Estimates, from a fitted model

ML-estimated average atomic volume [Å³/atom]:
Zr$_2$In$_5$ | 22.6
KCuBAs$_2$O$_8$ | 13.24
Ba3Ca4B3Se9F5 | 23.2
H$_5$YPN$_3$O$_{12}$ | 11.06
monoclinic Mg$_{0.58}$Ga$_{1.42}$O$_3$ (No. 12) | 10.37
GdO$_3$Al$_7$ | 15.04
HoMo$_6$Se$_8$ | 20.2
CsIn5O8 | 14.32
monoclinic InMn(WO$_4$)$_2$ (No. 15) | 12.10
monoclinic ScMoN$_3$ (No. 11) | 12.74
Sr$_2$CuSeCO$_3$ | 15.95
PdF$_6$ | 13.15
CuAs2Se | 21.5
Nb$_2$ClF$_{17}$ | 14.85
BaPr$_2$MgO$_5$ | 14.90
K$_2$Eu$_3$Se$_4$ | 31.8
NdH6Au3C6N6O3 | 14.44
LiMnFeO$_3$ | 10.13
YCeTe$_3$ | 32.1
Ca$_4$SiC$_8$Se$_6$O$_{10}$ | 18.28
monoclinic LaHSO$_5$ (No. 14) | 12.01
KAl$_{0.7}$Ga$_{0.3}$Te$_2$ | 32.9
orthorhombic CeAl$_2$Pt (No. 63) | 20.1
cubic BaSn$_{0.8}$Si$_{0.2}$O$_3$ (No. 221) | 13.52